NpIn4SnTe4Br7 (P1) | ML-r²SCAN+rVV10 | hole DOS effective mass 3.03 m0
orthorhombic UTlAgS3 (Cmcm) | ML-r2SCAN | hole DOS effective mass 5.6 m0